{"formula": "LaCa4Hf", "sg": "C2/m", "xc": "ML-r²SCAN", "bulk elastic modulus [GPa]": 21.9}
{"formula": "LiSrO", "sg": "P-3m1", "xc": "ML-r²SCAN", "bulk elastic modulus [GPa]": 35.1}